Q: What does ML-r²SCAN+rVV10 give for monoclinic MgPbI4 in P21/c, No. 14?
A: The formation enthalpy is -0.96 eV per atom.

Task: estimate the ML-DFT (r2SCAN) result for the interface between RhGa and GaN(10-10).
Answer: specific interface energy γi 1.67 J m⁻²

Q: What does ML-r²SCAN+rVV10 give for GeSi2Te5 in Cmcm?
A: The estimated energy band gap is 0.00 eV.

Q: What does ML-r²SCAN+rVV10 with HSE06 band edges give for SnO2(100) contacted by ZrSi2(010), lattice match 2 (remark: this method failed a lab check)?
A: The Schottky barrier to the conduction band is -0.57 eV.

Task: estimate the ML-DFT (r2SCAN) result for amorphous Al48Sc34Si12Ti6 oxide (remark: a learned potential made the glass).
Answer: E_form -3.29 eV per atom

Q: What does ML-DFT (r2SCAN) give for rhombohedral Ba2Hf7O16 in R-3, No. 148?
A: The Tr(κL)/3 of the isotopically pure material at 300 K (BTE, r2SCAN functional) is 5.2 W m-1 K-1.

Q: What does ML-DFT (r2SCAN) give for the (100) surface of NdSbO4 in P21/c (from the bulk band edges) (remark: 4f levels left out)?
A: The ionization potential (IP) is 5.86 eV.

Task: estimate the ML-DFT (r2SCAN) result for triclinic BaSr2CaZn in P1, No. 1.
Answer: modulus of elasticity in shear 7.9 GPa

Q: What does ML-HSE06 + SOC give for a Si0.25Ge0.71875Sn0.03125/Si0.125Ge0.75Sn0.125 heterostructure, coherently strained to (001)-oriented Si0.125Ge0.875 (remark: this method failed a lab check)?
A: The band offset VBM(Si0.25Ge0.71875Sn0.03125) − VBM(Si0.125Ge0.75Sn0.125) is -0.31 eV.

Task: estimate the ML-DFT (r2SCAN) result for cubic BaRuBe12 in Fm-3c, No. 226.
Answer: formation enthalpy -0.02 eV per atom

Task: estimate the ML-r²SCAN+rVV10 result for monoclinic Ba4NiPd in C2/c, No. 15.
Answer: estimated energy band gap 0.00 eV

Q: What does ML-DFT (r2SCAN) give for orthorhombic PtAu5 in Pmn21, No. 31?
A: The estimated energy band gap is 0.00 eV.

Q: What does ML-r²SCAN with HSE06 band edges give for the interface between Nb3In and AlN(10-10) (remark: this method failed a lab check)?
A: The Schottky barrier to the conduction band is 2.59 eV.

Q: What does ML-DFT (r2SCAN) give for Nb3Al2Rh in Cmmm?
A: The ħω_p is 4.44 eV.

Q: What does an ML model of a dielectric-dependent hybrid + SOC give for β-Al1.5In0.25Ga0.25O3/β-Al0.75Ga1.25O3 on β-Al0.75Ga1.25O3(010) (remark: this method failed a lab check)?
A: The band offset CBM(β-Al0.75Ga1.25O3) − CBM(β-Al1.5In0.25Ga0.25O3) is -0.15 eV.

Task: estimate the ML-DFT (r2SCAN) result for the (40-1) surface of Ti3Sb2Mo in C2/m.
Answer: specific surface energy 1.24 J m⁻²